According to ML-r²SCAN, Ce6Sc3Zn2CdC6 [P-6m2] has an estimated band gap of 0.00 eV. At the ML-r²SCAN level, Y7Ti16Te4Se6 [Imm2] shows an orientation-averaged linear expansion coefficient α(300 K) of 10.5 ppm/°C. According to ML-r²SCAN, K3(B12H12)Br [R-3m] has a m_h* of 3.06 m0. According to ML-HSE06, Mg2GePdO6 [P4_322] has an estimated band gap of 3.57 eV. At the ML-r2SCAN+rVV10 with HSE06 band edges level, a NiAl(110) contact to 1L arsenene (remark: this method failed a lab check) shows a Schottky barrier Φ_n of 0.66 eV. According to ML-r2SCAN+rVV10, amorphous B0.63P0.27Ca0.1O0.82N0.6 (remark: a learned potential made the glass) has a Young's modulus E of 79 GPa. According to ML-r²SCAN, Nb10TcBiTeP5O40 [P-1] has an estimated band gap of 0.97 eV. According to ML-r2SCAN with HSE06 band edges, S-site F in BaCuHgGeS4 [I-4] (in the growth environment that most promotes this defect) (remark: further charges may be stable) has an E_form (E_F at midgap) of 1.12 eV. According to ML-r2SCAN+D3, amorphous Se67Ga19As14 (remark: a learned potential made the glass) has an estimated E_gap (excl. tail states) of 1.48 eV. According to ML-HSE06, on the structure from r2SCAN+U+rVV10, TiGeWO6 [C2/c] has an ε_inf of 6.09. According to ML-r2SCAN+D3, amorphous Ga39As27Ge16Si10Se8 (remark: a learned potential made the glass) has a formation energy of -0.28 eV/atom. According to ML-r2SCAN+rVV10, amorphous Si76Te13K11 (remark: a learned potential made the glass) has a Young's modulus E of 54 GPa. At the ML-r²SCAN level, Fe6Sn23 [Fm-3m] shows a plasma energy ħω_p of 2.59 eV. According to ML-r2SCAN with HSE06 band edges, a Sb-on-Bi antisite defect in Sr2BiSbO6 [C2/m] (in the growth environment that most promotes this defect) (remark: further charges may be stable) has an E_form (E_F at midgap) of 0.37 eV. At the ML-r²SCAN level, the HfRh3/GaSb(001) interface shows a specific interface energy γ_i of 0.38 J/m^2. According to ML-r2SCAN+rVV10, a (10-1) slab of CuS2Br [P2_1/c] has an E_surf of 0.22 J/m^2.